Estimates, from a fitted model

Columns: ML-estimated heat conductivity [W/(cm K)]; ML-estimated enthalpy of formation [eV/atom]; ML-estimated melting temperature [kelvin]; ML-estimated θ_D [kelvin]; ML-estimated H_V [GPa]
GaFeSe3 | 0.030, -0.58, 1100, 210, 2.62
EuSbSe2O | 0.012, -1.60, 1200, 200, 2.33
Fe2As2RuO10 | 0.044, -1.49, 1300, 440, 7.1
PrBeCr2RhO7 | 0.033, -2.50, 2000, 520, 14.6
trigonal Ca2EuSb2 [P-3m1] | 0.026, -1.25, 1700, 220, 2.43
Cd0.21Hg0.79Te | 0.010, -0.22, 940, 140, 0.410
Nb0.98Ti0.02OsSb | 0.10, -0.37, 2100, 300, 7.4
Ag2GeIrSe4 | 0.0052, -0.27, 1000, 170, 2.01
RbGd(MoS4)2 | 0.015, -1.04, 1200, 190, 1.85
Be3Ge3B2Sb8 | 0.15, 0.05, 1000, 330, 5.9
InTe3Ga | 0.009, -0.48, 960, 170, 2.07
Cd3P | 0.065, -0.10, 740, 190, 1.74
rhombohedral LaTi2HgO6 [R-3c] | 0.016, -3.00, 1600, 400, 6.2
YbZr4As2 | 0.063, -1.02, 2000, 270, 7.2
Ca1.004Mg0.982Fe0.0077Cu0.0033Mn0.003C2O6 | 0.059, -2.38, 1300, 580, 3.93
Bi0.66Sb0.34 | 0.10, -0.02, 650, 140, 0.273
RbCo0.1Ni1.9Se2 | 0.030, -0.61, 1200, 180, 2.03
selenium monoxide | 0.037, -0.55, 500, 190, 1.63
LiGaBr4 | 0.010, -1.32, 540, 150, 0.79
CoBiS | 0.033, -0.31, 1100, 290, 5.5
Mg2As3Pd2 | 0.074, -0.55, 1100, 260, 4.43
CaSnAs | 0.13, -0.81, 1300, 240, 2.73
Rb2SbBr5 | 0.0038, -1.32, 800, 130, 0.493
Na2Sm2SnTe5 | 0.0062, -1.20, 1300, 180, 1.48